crystal  method  remark  electron Schottky barrier [eV]
P42/nmc Nb4O5(100) on I4/mmm KAgO(110), fit 2  ML-r2SCAN+rVV10 with HSE06 band edges  this method failed a lab check  0.51
Pm$\bar{3}$m HoMg (111)/P4/ncc Sr$_3$SiO$_5$ (100)  ML-r2SCAN+rVV10 with HSE06 band edges  this method failed a lab check; 4f levels left out  1.46